{"formula": "CoLuO₂", "sg": "P6₃/mmc", "case": "V_{Lu} center, in the growth that favours it most", "xc": "ML-r²SCAN with HSE06 band edges", "remark": "further charges may be stable", "formation energy for EF in the middle of the band gap [eV]": 1.21}
{"formula": "MgSbS2Cl", "sg": "Pnma", "case": "S vacancy, in the growth that favours it most", "xc": "ML-r²SCAN with HSE06 band edges", "remark": "further charges may be stable", "formation energy for EF in the middle of the band gap [eV]": 1.39}
{"formula": "lead monosulfide (PbS)", "sg": "Pnma", "case": "Cl_{S} center", "xc": "an ML model of the study of a defect (r²SCAN+rVV10, against HSE06's band edges)", "remark": "further charges may be stable", "formation energy of the defect with the Fermi level at mid-gap, under growth conditions that favour it [eV]": -0.17}
{"formula": "Sn₃GeTe₄", "sg": "R3m", "case": "Inᵢ center", "xc": "an ML model of the study of a defect (r²SCAN+rVV10, against HSE06's band edges)", "remark": "further charges may be stable", "formation energy of the defect with the Fermi level at mid-gap, under growth conditions that favour it [eV]": 2.03}
{"formula": "Ba₂PdSe", "sg": "R-3m", "case": "Cl_{Se} center, in the growth that favours it most", "xc": "ML-r²SCAN with HSE06 band edges", "remark": "further charges may be stable", "formation energy for EF in the middle of the band gap [eV]": -0.22}
{"formula": "InScSb2", "sg": "P-4m2", "case": "Sb on In's site, in the growth that favours it most", "xc": "ML-r²SCAN+rVV10 with HSE06 band edges", "remark": "further charges may be stable", "formation energy for EF in the middle of the band gap [eV]": 1.23}
{"formula": "Sc₂TiO₅", "sg": "Cmc2₁", "case": "Co_{Ti} center", "xc": "an ML model of the study of a defect (r²SCAN, against HSE06's band edges)", "remark": "further charges may be stable", "formation energy of the defect with the Fermi level at mid-gap, under growth conditions that favour it [eV]": 1.26}
{"formula": "Y₂Na₂O₂TeSe", "sg": "P4mm", "case": "V_{Na} center, in the growth that favours it most", "xc": "ML-r²SCAN with HSE06 band edges", "remark": "further charges may be stable", "formation energy for EF in the middle of the band gap [eV]": -0.16}
{"formula": "Zn₂SnSe₄", "sg": "I-4", "case": "vanadium-for-Zn substitution", "xc": "an ML model of the study of a defect (r²SCAN, against HSE06's band edges, with one trapped carrier's self-interaction removed)", "remark": "further charges may be stable", "formation energy of the defect with the Fermi level at mid-gap, under growth conditions that favour it [eV]": 0.90}
{"formula": "Sc2S3", "sg": "P-1", "case": "Hf on Sc's site, in the growth that favours it most", "xc": "ML-r²SCAN with HSE06 band edges", "remark": "further charges may be stable", "formation energy for EF in the middle of the band gap [eV]": -0.75}
{"formula": "K₂UNpS₆", "sg": "P2₁/c", "case": "V_{Np} center, in the growth that favours it most", "xc": "ML-r²SCAN+rVV10 with HSE06 band edges", "remark": "further charges may be stable", "formation energy for EF in the middle of the band gap [eV]": 2.52}
{"formula": "La₃CuSiSe₇", "sg": "P6₃", "case": "N_{Se} center, in the growth that favours it most", "xc": "ML-r²SCAN+rVV10 with HSE06 band edges", "remark": "further charges may be stable", "formation energy for EF in the middle of the band gap [eV]": 2.23}
{"formula": "PbPdP2O7", "sg": "Pnma", "case": "Pd on P's site, in the growth that favours it most", "xc": "ML-r²SCAN with HSE06 band edges", "remark": "further charges may be stable", "formation energy for EF in the middle of the band gap [eV]": 3.22}
{"formula": "Gd₂Te₂Se", "sg": "R-3m", "case": "Teᵢ center, in the growth that favours it most", "xc": "ML-r²SCAN+rVV10 with HSE06 band edges", "remark": "further charges may be stable", "formation energy for EF in the middle of the band gap [eV]": 1.81}
{"formula": "Ta₂CoRhSn₂", "sg": "Pm", "case": "V_{Ta} center, in the growth that favours it most", "xc": "ML-r²SCAN with HSE06 band edges", "remark": "further charges may be stable", "formation energy for EF in the middle of the band gap [eV]": 2.68}
{"formula": "LiTaF6", "sg": "R-3", "case": "Ge on Ta's site, in the growth that favours it most", "xc": "ML-r²SCAN with HSE06 band edges", "remark": "further charges may be stable", "formation energy for EF in the middle of the band gap [eV]": 0.14}